# Output of a DFT surrogate for materials that may not exist (not first-principles results)

Compound; Space group; Case; Method; Remark; Result
AcHfPS2 (10-11); P6_3/mmc; -; ML-r²SCAN; -; specific surface energy 0.72 J/m²
Fe; Fm-3m; dilute Ni solute; ML-r²SCAN; -; enthalpy of dissolution of the solute from its elemental form 0.12 eV
Cr3C; C2221; neutral Cr vacancy, Cr-rich; ML-r²SCAN; -; E_f 1.69 eV
Cu2Sn (001); P4/nmm; -; ML-r2SCAN+rVV10; -; E_vac − EF 4.58 eV
La16FeP15; R-3m; -; ML-r²SCAN; -; formation enthalpy -1.68 eV/atom
AuInHfO5; P21; -; ML-r²SCAN; -; hole effective mass 2.79 mₑ
ScInTe3; R3c; F_{Te} defect; ML-r2SCAN with HSE06 band edges; further charges may be stable; (0/1-) thermodynamic transition level above the valence band edge 0.73 eV
stack of two Ti2SeS monolayers; -; -; ML-r2SCAN+rVV10; this method failed a lab check; work of separation 0.459 J/m²